## Fe2TcTl (Cmcm)
ML-vdW-DF3-opt2 results
predicted bandgap: 0.00 eV

## Mo-Ir-Cu compound MoIr<sub>4</sub>Cu (F-43m)
ML-r²SCAN results
predicted bandgap: 0.00 eV